Surrogate-model predictions

ML-HSE06 predicts that Ru substituting Ge and migrating via a Ge vacancy [0] in Ge (Fd-3m) (diamond-cubic) has a kinetic barrier to long-range diffusion of 1.47 eV. ML-r2SCAN gives interstitially diffusing As in the +3 charge state in litharge-type SnO a migration enthalpy of 1.15 eV. estimated r2SCAN predicts that nickel migration by the interstitial mechanism in SiC (P63mc) (4H, charge +2) has a hopping barrier for long-range diffusion of 2.27 eV. surrogate HSE06 gives a single H interstitial directly beside Li on the Al sublattice in θ-Al2O3 (remark: shallow levels aren't counted) a (+1/0) level measured from the valence band maximum of 0.57 eV. ML-predicted HSE06 predicts that the Si_N substitutional defect adjacent to substitutional C on the Ga site in wurtzite GaN has a pair binding energy for a Fermi level at the conduction band's bottom of 2.47 eV. ML-predicted HSE06 gives a Nb atom occupying a Hf site paired with a Cu atom at an interstitial site in monoclinic HfO2 (P21/c) (remark: shallow levels aren't counted) a +3/+2 level relative to the VBM of 2.08 eV. surrogate r2SCAN gives strontium migration by the vacancy mechanism in Ga2O3 (C2/m) (β-phase, on Ga's site, paired with a vacancy of Ga, charge -4) a migration barrier of 2.39 eV. estimated HSE gives magnesium incorporated on the zinc sublattice neighboring vanadium in an interstitial position in ZnGaInO$_{4}$ (P2/m, No. 10) (chemically ordered alloy) a binding energy (energy cost of separating the pair) for ($\mathrm{Mg_{Zn}}$–$\mathrm{vanadium_{i}}$)$^{0}$ from $\mathrm{Mg_{Zn}}^{0}$ + $\mathrm{vanadium_{i}}^{0}$ of 0.09 eV. ML-HSE06 predicts that the 1NN complex of Sn occupying one La site with Ta substituting for La in hexagonal La2O3 has a stabilization energy of the pair in Sn_La(-1) + Ta_La(+2) → Sn_La–Ta_La(+1) of 0.61 eV. estimated r2SCAN gives Be in interstitial configuration carrying total charge +2 in YOF (R-3m) (rhombohedral) a migration barrier of 1.13 eV. ML-estimated HSE06 predicts that a Be_i interstitial beside Si substituting for Zr in monoclinic ZrO2 (remark: shallow levels aren't counted) has a E(-1/-2) − E_VBM of 5 eV. ML-estimated HSE06 predicts that a defect pair of a fluorine dopant on an oxygen site and interstitial vanadium in B4 zinc oxide has an association energy for neutral defects (energy released on pairing) of -0.35 eV. ML-estimated HSE06 predicts that a vacant Se site adjacent to an extra Ni atom between lattice sites in zinc-blende ZnSe has a binding energy (positive if they attract) (between neutral defects) of 0.79 eV. ML-predicted HSE06 gives Hf on In's site next to a vacancy of In in bixbyite In2O3 a binding energy (positive if they attract) (Hf_In(+1) + v_In(-3) → Hf_In–v_In(-2)) of 1.51 eV. ML-predicted r2SCAN gives the interstitial S atom [0] in hafnon, HfSiO4 an energy barrier for diffusion (excluding formation) of 0.55 eV. ML-estimated HSE06 predicts that Na at a Ga site paired with a Sn_Ga substitution in In0.5Ga0.5As, with In and Ga in alternate (001) planes (the real alloy is mostly random) has a complex binding energy, Na_Ga(-1) + Sn_Ga(+1) → Na_Ga–Sn_Ga(0) of 0.35 eV.